Estimates, from a fitted model

// PbNa₆SO₈: ML-estimated average atomic volume is 12.8 Å³
// zinc beryllium selenide (Zn₀.₉₃Be₀.₀₇Se): ML-estimated coefficient of thermal conductivity is 7.7 W m⁻¹ K⁻¹